Estimates only: a machine-learned model predicted what each named method would give, and no value below is a calculation or measurement. Some random noise has been added.

Next is SiGe containing an interstitial W atom and the Al-on-Ge substitution as nearest neighbours, where ML-HSE06 puts the neutral complex binding energy at 1.4 eV.
Evaluating the total association energy (energy released when the vacancy and all dopants come together, all species neutral) for a single BeAs2V defect in germanium with ML-HSE06 gives 3.5 eV.
Within ML-HSE06, the incremental interstitial binding energy for interstitial F attached to the vacancy-dopant cluster Se4V in Ge (remark: all defects neutral) comes to about 1.3 eV.
This section concerns Ge (Fd-3m) containing a single Ni interstitial attached to the dopant-decorated vacancy Te4V, whose sequential binding energy (energy with which the preformed neutral cluster holds one further neutral interstitial) in ML-HSE06 is 1.1 eV.
Next is Zn on a host lattice site and the C_Ge substitutional defect in adjacent positions in the germanium lattice, where ML-HSE06 puts the complex binding energy (sum of the two neutral formation energies minus that of the neutral pair) at about 0.39 eV.
The short answer is that the ML-HSE06 pair binding energy (energy of the isolated neutral defects minus that of the neutral pair) for the first-neighbour pair formed by a single Al interstitial and a single Ni atom replacing Si in Si is about 2.4 eV.
For a pair of adjacent defects in silicon comprising the Ni_i defect and the Sr-on-Si substitution, the defect-pair binding energy (all species neutral, positive for attraction) at the ML-HSE06 level of theory is 2.26 eV.
In the case of the nearest-neighbour configuration of the vanadium interstitial and Sn substituting for Ge in germanium, the pair binding energy (energy of the isolated neutral defects minus that of the neutral pair) from ML-HSE06 is 0.6 eV.
For reference, the ML-HSE06 binding energy (cost of moving the two defects far apart, all species neutral) for Br on the Si sublattice directly beside Sn on the Si sublattice in silicon is about 0.5 eV.
Evaluating the sequential binding energy (energy with which the preformed neutral cluster holds one further neutral interstitial) for O at an interstitial site attached to a vacancy whose nearest neighbours include two Zn in Ge (Fd-3m) with ML-HSE06 gives 2.18 eV.
ML-HSE06 puts the incremental binding energy (separate cluster and interstitial minus the combined complex, all neutral) for the defect in silicon made by adding an interstitial Sc atom to a vacancy whose nearest neighbours include two B at about 4.5 eV.
The entry for the nearest-neighbour configuration of a single Ni atom replacing Si and a single Pd interstitial in SiGe (F-43m) records the ML-HSE06 neutral complex binding energy as 1.28 eV.
For the defect-pair binding energy (all species neutral, positive for attraction) for a single Br atom replacing Ge immediately neighbouring Mo at a site normally held by Ge in germanium, the ML-HSE06 value is 1.4 eV.
Going by ML-HSE06, the neutral binding energy (referenced to the two isolated neutral defects, positive if pairing is favoured) for Ta occupying one Si site next to an extra S atom between lattice sites in SiGe, ordered as zinc blende (the real alloy is random) should be 2.5 eV.
